Predictions of a model fitted to DFT for real and hypothetical materials

crystal  space group  system  functional  remark  result
orthorhombic Rb<sub>2</sub>S<sub>3</sub>(100)/orthorhombic SrBi<sub>2</sub>Ta<sub>2</sub>O<sub>9</sub>(100)  -  -  ML-r²SCAN+rVV10 with HSE06 band edges  -  band offset VBM(Rb<sub>2</sub>S<sub>3</sub>) − VBM(SrBi<sub>2</sub>Ta<sub>2</sub>O<sub>9</sub>) 2.2 eV
Re<sub>15</sub>Sn<sub>4</sub>WO<sub>40</sub>  P1  -  ML-r²SCAN, without spin-orbit coupling, over all directions  -  electron effective mass m* 9 mₑ
Lu<sub>2</sub>WO<sub>6</sub>  P2/c  hydrogen interstitial  ML-HSE06 hybrid DFT  further charges may be stable  (0/-) level relative to the valence band maximum 4.5 eV
La<sub>12</sub>Y<sub>3</sub>CoO<sub>24</sub>  Ia-3  -  ML-r²SCAN, with HSE06's ε∞  -  ε(0) 18
InPO4·2H2O  P21/c  (112) surface  ML-r2SCAN meta-GGA  -  E<sub>surf</sub> 0.6 J/m²
Sc4Pt5Sr  P4/mmm  -  ML-r2SCAN meta-GGA  -  plasma energy ħω_p 5.5 eV
a-Mg<sub>29.2</sub>Sr<sub>9.7</sub>Si<sub>7.4</sub>O<sub>53.7</sub>  -  -  an ML model of a learned potential  -  ρ<sub>mass</sub> 3.3 g/cm³
CaPt<sub>8</sub>Cu<sub>22</sub>Zn  P4/mmm  (111) facet  ML-r2SCAN meta-GGA  -  ΔE<sub>ads</sub>(OOH) at the r²SCAN level 2.8 eV
amorphous Sr72Hf28 oxide  -  -  ML-r²SCAN+rVV10  a learned potential made the glass  energy of formation ΔE<sub>f</sub> -3.3 eV/atom
Cu(111)/ZrO<sub>2</sub>(101) (tetragonal zirconia structure)  -  -  ML-r²SCAN+rVV10 with HSE06 band edges  -  Φ<sub>Bn</sub> 1.7 eV
SrMnO<sub>2</sub>  Pnma  -  ML-r²SCAN+U  -  predicted electronic band gap 2.3 eV
V2Cr2C3  R-3m  (10-14) surface  ML-DFT (PBEsol)  -  work function φ 4.3 eV